These calculated values have been blurred a little, so none is exact

At the approximate HSE06 level, titanium replacing a hafnium atom beside magnesium replacing a hafnium atom in polar orthorhombic HfO2 (remark: the host may rearrange around Mg_Hf–Ti_Hf(0)) shows a transition level above valence band (0/-2) of 1.79 eV.